Estimates from a network trained on simulations (not simulated directly).

Task: estimate the ML-r2SCAN+U and HSE06 result for CoAl4O7 (cobalt aluminum oxide) (Cmcm).
Answer: static relative permittivity 6.5

Task: estimate the ML model of a dielectric-dependent hybrid with spin–orbit coupling result for BaHf0.5Ti0.5O3/NaTaO3, (001) orientation, at the in-plane lattice constant of K0.5Na0.5NbO3 (remark: this method failed a lab check).
Answer: conduction band offset (second layer relative to the first layer) -0.2 eV